Machine-learning estimates, not calculations

surrogate r2SCAN+rVV10 predicts that Ti₂AlN (101̄0) on top of bcc W (100) has a separation work of 2.75 J m-2. surrogate r2SCAN+rVV10 predicts that NdSF (001) on top of tetragonal GeO₂ (100) has a separation work of 0.39 J m-2.